Formula  Symmetry  Functional  Conduction-band effective mass [m_0]
Sn₂TlF₅  P3  ML-r²SCAN  0.92